Estimates, from a fitted model

For each compound: ML-estimated room-temperature thermal conductivity [W/(m K)]; ML-estimated linear thermal expansion coefficient [10⁻⁶/K]
Fe2CdS4: 4.0 9.2
I-42d CuNiS2: 7.3 9.2
CsY0.74Lu0.26F4: 1.5 20.1
LuAgSe2: 1.0 12.5
WV2F16: 1.1 25.8
Fm-3m VHo3O7: 1.4 8.8
Sn0.3Pb0.7S: 0.69 20.4
ScSeF7: 1.4 26.6
SrSiZn: 4.4 14.6
NCoC: 23 8.5
ordered Al0.5Ga0.5: 100 20.3
AgNbS3: 1.1 12.7
Mn2Nd2O7: 4.0 8.7
La(ZnP)2: 3.1 12.8
BaGa2Ge13Te9Se9: 0.55 14.5
CrZnCa2N4: 5.0 10.3